A (001) slab of K2NaCoC6N6 [P21/c, #14] (from the bulk band edges) was studied in ML-DFT-r2SCAN, where its ionization potential equals 7.4 eV.
Within ML-r2SCAN+rVV10, barium tungstate (101) covered by AgMg (110) (remark: this method failed a lab check) is found to have a work of separation of 0.5 J/m².
Within ML-DFT-r2SCAN, Mg5N3 [P63/mmc] is found to have an estimated VBM–CBM gap of 0.0 eV.
a tungsten carbide (11-20) (P-6m2)/lanthanum phosphide (100) (Fm-3m) Schottky contact was studied in ML-r2SCAN+rVV10 with HSE06 band edges (remark: this method failed a lab check), where its electron injection barrier equals -0.5 eV.
Within ML-r2SCAN+rVV10, bilayer CrOBr (remark: this method failed a lab check) is found to have a work of separation of 0.25 J/m².
Within ML-r2SCAN with hybrid band edges, the Ti0.7In0.3O1.85/gallium nitride heterojunction (remark: a learned potential made the glass; this method failed a lab check) is found to have a conduction band offset (insulator minus the semiconductor) of 0.5 eV.
an amorphous SiO2/HfO2 gate stack with 50% Li–50% Mg oxide dipole layer was studied in ML-DFT-r2SCAN (remark: a learned potential made the glass; this method failed a lab check; the HfO2 is largely crystalline), where its change in threshold voltage equals -0.66 V.
LiSrN [R-3m] was studied in ML-DFT-r2SCAN, where its enthalpy of formation equals -0.6 eV atom⁻¹.
Ir2Ra3O9 [R-3c, #167] was studied in ML-DFT-HSE06, where its clamped-ion dielectric permittivity ε(∞) equals 4.8.
CaCuTiNbO6 [R3] was studied in ML-DFT-HSE06 (remark: without LO-TO splitting), where its highest phonon wavenumber at q = 0 (without LO–TO splitting) equals 846 cm^-1.
amorphous Mg0.42Te0.35Ta0.23OxNy (N/(N+O) = 0.07) was studied in ML-DFT-r2SCAN (remark: a learned potential made the glass), where its estimated energy gap including band tails equals 2.9 eV.
Within ML-DFT-r2SCAN, a (101) slab of Au2LaSi2 [I4/mmm, #139] is found to have a WF of 2.9 eV.
Within ML-r2SCAN+rVV10 with HSE06 band edges, Mg on Y's site in BaYCuSe3 [Cmcm] (in the growth that favours it most) (remark: further charges may be stable) is found to have a midgap formation energy of 0.0 eV.
Within ML-DFT-r2SCAN, amorphous SiO2/HfO2 with an oxide layer of 75% Sr and 25% Tm (remark: a learned potential made the glass; this method failed a lab check; the HfO2 is largely crystalline) is found to have a change in threshold voltage of -0.97 V.
Re(0001) on LiYF4(101) (scheelite structure) was studied in ML-r2SCAN+rVV10 with HSE06 band edges, where its electron injection barrier equals 4.2 eV.
KBrO3 [R-3c, #167] was studied in ML-r2SCAN+rVV10, where its estimated VBM–CBM gap equals 4.4 eV.